Estimates, from a fitted model

Columns: ML-estimated direct energy gap [eV]; ML-estimated melting temperature [K]; ML-estimated characteristic Debye temperature [kelvin]; ML-estimated volume per atom [Å³ per atom]
H8PdO3BrN (P21/c) 3.18 524 278 10.43
SrDyLiSe3 3.06 1632 244 25.0
KNaCl2 7.93 949 268 26.4
AsNO 4.60 846 344 14.89
Mg4O3 (I4_1/amd) 4.82 2188 772 10.57
Sr6CrSbN5 1.16 1560 289 21.4
Ca3As14 (P2_1/c) 1.22 927 237 24.1
Mn2Al4Ge5O18 4.54 1658 458 13.78
SrYCuS3 (Pnma) 2.63 1567 307 21.7
Cs2BiAgBr3.38Cl2.62 2.91 804 145 34.1
MoS2Cl12 2.70 361 160 26.8
LaTeBr (Pnma) 1.98 1446 199 31.6